Estimated by a model fitted to DFT

CuAu₃ (100) on top of tetragonal GeO₂ (100) / ML-predicted r2SCAN+rVV10 (remark: this method failed a lab check: work of separation) / work of interfacial separation 0.8 J m-2
GaP (100) on top of NaMgF₃ (010) / ML-predicted r2SCAN+rVV10 / work of interfacial separation 0.79 J m-2
Fd-3m LaRu2(111) on Pm-3m LaCd(111) / ML-predicted r2SCAN+rVV10 / work of interfacial separation 2.96 J m-2
Nb₅N₆ (0001) on top of LiNbO₂ (0001) / ML-predicted r2SCAN+rVV10 (remark: this method failed a lab check: work of separation) / work of interfacial separation 3.05 J m-2
SrSn (111) on top of ZnGa₂S₄ (100) / ML-predicted r2SCAN+rVV10 (remark: this method failed a lab check: work of separation) / work of interfacial separation 1.03 J m-2
Ti₂AlN (101̄0) on top of Mo₂GaC (101̄2) / ML-predicted r2SCAN+rVV10 / work of interfacial separation 3.6 J m-2
Hf (101̄0) on top of Ta₂Te₃ (201̄) / ML-predicted r2SCAN+rVV10 / work of interfacial separation 1.67 J m-2
Ti₃AlN (110) on top of Ti₅Si₃ (101̄0) / ML-predicted r2SCAN+rVV10 / work of interfacial separation 4.5 J m-2